| crystal | symmetry | case | functional | remark | result |
|---|---|---|---|---|---|
| amorphous Hf48Si41La11 oxide | - | - | ML-r²SCAN+rVV10 | a learned potential made the glass | volumetric mass density 6.08 g/cm³ |
| cubic GeTe (100) on top of tetragonal Ba₂OTe (001), coincidence cell 2 | - | - | ML-r²SCAN+rVV10 with HSE06 band edges | - | valence band offset of the film with respect to the substrate 1.21 eV |
| TlInAs3Se2S9 | P21 | - | ML-r²SCAN+rVV10 | - | bulk elastic modulus 18.4 GPa |
| amorphous Al61Si17Lu13Sr9 oxide | - | - | ML-r²SCAN+rVV10 | a learned potential made the glass | volumetric mass density 3.98 g/cm³ |
| amorphous Si69P31 oxide | - | - | ML-r²SCAN+rVV10 | a learned potential made the glass | formation energy per atom -2.72 eV atom⁻¹ |
| NiCa₄Se₆ | R3̄c | - | ML-r²SCAN+U | without LO-TO splitting | ω_max(Γ) 250 1/cm |
| Cu₃La₂Ba₂O₁₀ | I4/mmm | - | ML-r2SCAN | - | modulus of rigidity 70 GPa |
| amorphous Mg52Al37Si6Ti5 oxide | - | - | an ML model of a learned potential | - | volumetric mass density 2.92 g/cm³ |
| Zn (0001)/BaO-terminated cubic perovskite-structured BaZrO₃ (001) | - | - | ML-r²SCAN+rVV10 with HSE06 band edges | - | n-type Schottky barrier height 1.56 eV |
| ZnₓCd₁₋ₓSe (x = 0.875)/Hg₀.₁₈₇₅Zn₀.₅₆₂₅Mg₀.₂₅Se heterojunction, pseudomorphic on GaAs(001) | - | - | ML-HSE06+SOC | this method failed a lab check | valence band offset of the first layer with respect to the second layer 0.00 eV |
| Y₅Ge₄ (001) | Pnma | - | ML-r2SCAN | - | surface energy σ 1.20 J/m² |
| TaNiAs4 | R-3m | (01-12) surface | an ML model of the study of adsorption in HSE06+D4 (starting from r²SCAN's structures) | - | HSE06-D4 E_ad of H -0.22 eV |
| In₂BeSiO₆ | C2 | - | ML-r2SCAN | - | estimated VBM–CBM gap 2.91 eV |
| amorphous 64.9TiO₂·17.6Ta₂O₅·17.6Nb₂O₅ | - | - | ML-r²SCAN+rVV10 | a learned potential made the glass | tensile modulus 96 GPa |
| CrHf₄O₃ | P4/mmm | - | ML-r2SCAN | - | modulus of rigidity 104 GPa |
| amorphous 39.9La₂O₃·30.8SrO·29.4SiO₂ | - | - | an ML model of a learned potential | - | volumetric mass density 5.17 g/cm³ |
| Gd₂CuS₄ (100) | Pnma | - | ML-PBEsol | - | surface energy σ 0.55 J/m² |
| CaLaO2Br | Cmcm | (010) surface, from the bulk band edges | ML-r2SCAN | - | ionization energy 6.55 eV |
| GaIrCaBa (112̄0) | R3m | - | ML-PBEsol | - | work function Φ 2.74 eV |
| amorphous Ga₁₄Ge₁₄Te₇₂ | - | - | ML-r²SCAN+D3 | a learned potential made the glass | formation energy per atom -0.05 eV atom⁻¹ |
| TaSr₂N₃ | C2/m | - | ML-r2SCAN | - | ε(0) 45.8 |
| amorphous Sb₅₈Te₄Se₂₇S₁₁ | - | - | ML-r²SCAN+rVV10 | a learned potential made the glass | formation energy per atom -0.06 eV atom⁻¹ |
| SiSe2 | P21/c | neutral Se vacancy, Se-rich | ML-r²SCAN+rVV10 | - | energy of formation 1.97 eV |
| SrAg2Li | Pmma | - | ML-PBEsol | - | bulk elastic modulus 35.9 GPa |
| LaTlS₂ (311) | Fd3̄m | - | an ML model of the study of adsorption in HSE06+D4 (starting from r²SCAN's structures) | - | HSE06-D4 E_ad of S -0.13 eV |
| Mn₃ScLu₂F₁₈ | R3m | - | ML-r²SCAN+U | - | hole eff. mass 10.3 m_e |
| Al₂Si (213̄1) | P3̄m1 | - | ML-r2SCAN | - | work function Φ 4.15 eV |
| tellurium dioxide | Fdd2 | interchange of one O atom and one Te atom, charge: 0 | ML-r2SCAN | - | site-exchange energy for two neighboring atoms 6.21 eV |
| CrBrF₂ | C2/m | - | ML-r²SCAN+U+rVV10 | - | estimated VBM–CBM gap 2.24 eV |
| Th₂HfGe₃O₁₂ | Pnc2 | - | ML-r2SCAN | - | average linear thermal expansion coefficient at 300 K 4.8 10⁻⁶/K |
| InTi₅ (021) | Cmmm | - | ML-RPBE | - | adsorption energy of atomic hydrogen at the GGA-RPBE level -0.98 eV |
| amorphous Si₀.₇₇La₀.₁₇Ti₀.₀₆O₁.₃₉₃N₀.₃₄₈ | - | - | ML-r2SCAN | a learned potential made the glass | estimated gap with tail states 2.65 eV |